Machine-learned estimates follow: all values approximate what the named method would give, and none is a calculation or measurement. Some random noise has been added.

In the case of diamond cubic Si containing the B_i defect attached to the dopant-decorated vacancy CV, the trap binding energy (last interstitial only, all species neutral, positive if trapped) from estimated DFT-HSE06 is 6.0 eV.
The dopant segregation energy that estimated DFT-r2SCAN assigns to the carbon interstitial at the junction of Ti<sub>2</sub>Ga<sub>3</sub> and Ge(111) (remark: an idealized interface) is about -3.1 eV.
Within the estimated DFT-HSE06 approximation, the pairing energy for neutral pair from neutral constituents (positive means attraction) for a defect pair of a ruthenium atom occupying a germanium lattice site and a zinc atom occupying a germanium lattice site in zinc-blende SiGe (an ordered alloy) takes the value 0.65 eV.
If estimated DFT-r2SCAN is used for an interstitial palladium atom in the interfacial region of PtGe<sub>2</sub> (CaCl2 type)/Ge(111) (remark: an idealized interface), the resulting best-site segregation energy is -1.63 eV.
We consider the PdGa<sub>5</sub>/Si(110) interface with a single silver interstitial (remark: an idealized interface), for which the estimated DFT-r2SCAN segregation energy (energy change on moving the dopant from inside the semiconductor to its most stable interface site) is about -2.24 eV.
Next is beryllium at a site normally held by Si at the TiSb (relaxed from COD 1531830)/Si(001) interface (remark: an idealized interface), where estimated DFT-r2SCAN puts the interfacial dopant segregation energy at -2.2 eV.
